# ML estimates for possibly hypothetical materials (not first-principles results)

crystal, space group, case, method, remark, result
CrFe₆Ge₆, R3m, -, ML-DFT-r2SCAN, -, unscreened plasma frequency 2.09 eV
TaRhSn(210) slab, Pnma, -, ML-DFT-r2SCAN, -, work function φ 4.49 eV
CeAlBWO₆, P6₃/m, -, ML-DFT-r2SCAN, without LO-TO splitting, maximum zone-center phonon frequency (no LO-TO splitting) 1186 cm^-1
RbHf₃N₄(11-20) slab, P6₃mc, -, ML-DFT-r2SCAN, -, work function φ 2.34 eV
film of a-C₀.₉B₀.₁O₁.₉₅ on 4H-SiC, -, -, ML-r2SCAN with hybrid band edges, a learned potential made the glass; this method failed a lab check, conduction band offset of the insulator with respect to the semiconductor 3.24 eV
MgGa₂SiN₄, Cmc2₁, -, ML-DFT-r2SCAN, -, bulk modulus 193 GPa
WS₂O₈, C2/m, -, ML-DFT-HSE06, -, electronic part of the relative permittivity (εel) 3.04
Sc₄GaAgMo₄Ir₄, R-3m, -, ML-DFT-r2SCAN, -, formation enthalpy -0.53 eV/atom
"a-ZrO₂ with a largely disordered La₃Ta metal gate, with 7 O/nm² at the interface", -, -, ML-DFT-r2SCAN, a learned potential made the glass; this method failed a lab check, eWF 3.45 eV
GaP (gallium monophosphide), P6₃mc, (11-20) slab, an ML model of the study of adsorption in HSE06+D4 (starting from r2SCAN's structures), -, S adsorption energy (HSE06+D4) -0.03 eV
ordered Mg₀.₂₅Hg₀.₂₅Cd₀.₅S, I-42m, substitutional Cr on the Mg site (Cr_Mg), ML-r2SCAN+rVV10 with HSE06 band edges, further charges may be stable, donor level (1+/0) above Ev 1.39 eV
ZnAl4As4Te, I-4, -, ML-r2SCAN+rVV10, without LO-TO splitting, maximum zone-center phonon frequency (no LO-TO splitting) 377 cm^-1
monolayer ZrNCl on CuZn(110), -, -, ML-r2SCAN+rVV10 with HSE06 band edges, this method failed a lab check, n-type Schottky barrier height 0.26 eV
Ta₃TiAlRu₅, Cmc2₁, -, ML-DFT-r2SCAN, -, unscreened plasma frequency 3.03 eV
amorphous Mo68Mg32 oxide, -, -, ML-r2SCAN with HSE06's shift, a learned potential made the glass; this method failed a lab check, predicted Tauc optical gap 4.13 eV
monolayer α-In2Se3 (tetrahedral In down) on Ru(10-11), -, -, ML-r2SCAN+rVV10, -, ideal work of separation (unrelaxed) 4.20 J m⁻²